# Surrogate-model predictions for possibly hypothetical materials (not first-principles results)

| crystal | symmetry | system | theory | remark | result |
|---|---|---|---|---|---|
| amorphous B61Zr39 oxynitride with 80% N | - | - | ML-r²SCAN+rVV10 | a learned potential made the glass | modulus of elasticity 142 GPa |
| MoPdPtTi | Pmmm | - | ML-r2SCAN meta-GGA | - | formation energy per atom -0.52 eV atom⁻¹ |
| AsSc2Se | Imma | (011) surface | ML-r2SCAN meta-GGA | - | work function φ 3.32 eV |
| N3NbSr2 | C2/c | lithium atom occupying a strontium lattice site | ML-r²SCAN with HSE06 band edges | further charges may be stable | (−1/0) defect level above the top of the valence band 0.46 eV |
| CaO18P4Ra2V2 | Pc | - | ML-r2SCAN meta-GGA | - | formation energy per atom -2.79 eV atom⁻¹ |
| beryllium | Pm-3n | dilute Co solute | ML-r2SCAN meta-GGA | - | E_sol relative to the pure solute element -0.06 eV |
| Cu2IrPt2RhZn7 | P1 | neutral missing zinc atom, Zn-rich chemical potentials | ML-r2SCAN meta-GGA | - | E_form 1.17 eV |
| MgMn2MoO6 | Cm | - | ML-HSE06 hybrid DFT | - | estimated E_gap 2.21 eV |
| a-Ta–Si–B (21 at.% Ta, 56 at.% Si and 23 at.% B) | - | - | ML-r2SCAN meta-GGA | a learned potential made the glass | formation energy relative to the pure elements 0.09 eV atom⁻¹ |
| NbAl/a-ZrO2 | - | - | ML-r2SCAN meta-GGA | a learned potential made the glass | work per unit area to separate the interface without relaxation 2.31 J/m² |
| KNaBi2Te4 | P1 | (1-10) surface | ML-r²SCAN+rVV10 | - | specific surface energy 0.34 J/m² |
| a-HfSrSiZrOx (Hf:Sr:Si:Zr = 57:27:11:5) | - | - | ML-r²SCAN+rVV10 | a learned potential made the glass | formation energy relative to the pure elements -3.57 eV atom⁻¹ |
| CoSi on InAs(110) | - | - | ML-r2SCAN meta-GGA | - | γ_int 1.72 J/m² |
| CaBiO2Cl | Cmcm | (010) surface | ML-r2SCAN meta-GGA | - | ionization potential 6.51 eV |
| Na2S5Si2 | Cmcm | (001) surface, from the bulk band edges | ML-HSE06 hybrid DFT | - | ionization potential 6.45 eV |
| Pu3Mg2V12As2O41 | P-1 | - | ML-HSE06 hybrid DFT | - | estimated E_gap 2.39 eV |
| a-SiScOx (Si:Sc = 54:46) | - | - | ML-r2SCAN meta-GGA | a learned potential made the glass | energy of formation (E_form) -3.24 eV atom⁻¹ |
| TiAl2 in contact with H-terminated diamond(001) | - | - | ML-r²SCAN with HSE06 band edges | this method failed a lab check | barrier height ΦBn 4.91 eV |
| Bi3Y2Zn3 | Pmmm | - | ML-r2SCAN meta-GGA | - | modulus of rigidity 22.5 GPa |
| a-ZnInHfSnOx (Zn:In:Hf:Sn = 56:27:10:7) | - | - | ML-r²SCAN+rVV10 | a learned potential made the glass | modulus of elasticity 107 GPa |
| bilayer of NiTeS3 | - | - | ML-r²SCAN+rVV10 | this method failed a lab check | work of adhesion 0.374 J/m² |
| BaGe9W2 | P6/mmm | - | ML-PBEsol+SOC | - | electrical resistivity at 300 K 84 micro-ohm cm |
| Au24CuZn3 | Cmcm | - | ML-r2SCAN meta-GGA | - | formation energy per atom -0.07 eV atom⁻¹ |
| Ag10In2S11Si4Te | P212121 | (011) surface, from the bulk band edges | ML-r²SCAN+rVV10 | - | ionization potential 5.45 eV |
| amorphous Ti74Sr18Si8 oxide | - | - | an ML model of a learned potential | - | mass density (ρ) 4.25 g cm⁻³ |
| lanthanum aluminate/K0.5Na0.5NbO3 heterojunction, strained to BaSn0.5Ti0.5O3 (001) | - | - | an ML model of a dielectric-dependent hybrid+SOC | this method failed a lab check | Ev(LaAlO3) - Ev(K0.5Na0.5NbO3) -0.07 eV |
| cubic rubidium fluoride (100)/cubic cesium chloride (110) | - | - | ML-r²SCAN+rVV10 | this method failed a lab check | interfacial work of separation 0.25 J/m² |
| Ba2ErNbO6 | I4/m | at 300 K | ML-r2SCAN meta-GGA | - | κ_lat without phonon-isotope scattering 2.11 W/m·K |
| F3Fr2IRa | P4/nmm | - | ML-r2SCAN meta-GGA | - | ion-clamped dielectric constant (r²SCAN) 2.79 |
| tetragonal copper indium diselenide (110) covered by cubic potassium chloride (110) | - | - | ML-r²SCAN+rVV10 with HSE06 band edges | - | Ev(KCl) - Ev(CuInSe2) -3.38 eV |
| Al2GaN3 | P4/mmm | nitrogen diffusing interstitially, path: the easiest | ML-r²SCAN on a learned potential's paths | - | migration energy barrier 1.36 eV |
| ruthenium(II) bromide | P-3m1 | - | ML-HSE06, on the structure from r²SCAN+rVV10 | - | high-frequency dielectric constant (HSE06) 5.89 |